Estimates, from a fitted model

# ML-estimated heat conductivity [W/(m K)]; ML-estimated Debye temperature [K]
Cs6K3InSb4: 0.41, 120
W0.95Si0.05Se2: 20, 230
SeI<sub>3.6</sub>Br<sub>0.4</sub>: 0.52, 110
Bi<sub>2</sub>Cl<sub>3</sub>I<sub>6</sub>Rb<sub>3</sub> (P-3m1, trigonal): 0.24, 120
CdTe4Ga0.06In1.94: 1.2, 160
Ti<sub>0.001</sub>Ge<sub>0.999</sub>O<sub>2</sub> (P2<sub>1</sub>/c, monoclinic): 29, 520
BiGeTi: 20, 310
TmNiGe2: 18, 310
Nd2FeSe: 1.9, 220
MgSi<sub>0.8</sub>V<sub>0.2</sub>N<sub>2</sub>Sc<sub>0.02</sub>O<sub>0.03</sub>: 10, 800
NdCuSeO (P4/nmm): 2.2, 270
Cl<sub>2</sub>Dy<sub>11</sub>H<sub>9</sub>O<sub>2</sub>: 9, 290
Pt<sub>2</sub>Ru: 90, 360
Sc1.04Yb0.96Si2O7: 5.0, 560
ClF (Cmcm, orthorhombic): 1.8, 170
Al<sub>0.4</sub>Ga<sub>0.6</sub>As: 13, 350
AuFPbSe<sub>3</sub>Sr: 0.48, 160
CuGe<sub>2</sub>N<sub>3</sub>: 17, 560
SrCu2SnSe4: 0.9, 220
CsBS3: 1.1, 170
Cd<sub>5</sub>S<sub>0.05</sub>Se<sub>0.95</sub>Te<sub>4</sub>: 2.0, 160
DyMnOSe: 2.8, 270
Zn<sub>0.1</sub>Ni<sub>0.9</sub>F<sub>2</sub>: 6.2, 460
BiLiPt: 19, 170